| compound | method | remark | formation energy [eV/atom] |
|---|---|---|---|
| silicon gallium oxynitride glass (Si0.66Ga0.34O0.663N0.778) | ML-r2SCAN+rVV10 | a learned potential made the glass | -1.6 |